Neural-network predictions (not calculations).

Q: What does ML-r²SCAN shifted to the HSE06 gap give for Sr2AcNbN4 (strontium actinium niobium nitride) (P31c)?
A: The estimated onset above band gap is 0.43 eV.

Q: What does ML-r²SCAN shifted to the HSE06 gap give for K2Li6CeO6 (R-3)?
A: The estimated onset above band gap is 0.22 eV.

Task: estimate the ML-r²SCAN+rVV10 shifted to the HSE06 gap result for Sr4SeI6 (C2/m).
Answer: estimated onset above band gap 0.20 eV

Q: What does ML-r²SCAN shifted to the HSE06 gap give for BiSr2Ba2As3O13 (P2_1/m)?
A: The estimated onset above band gap is 0.17 eV.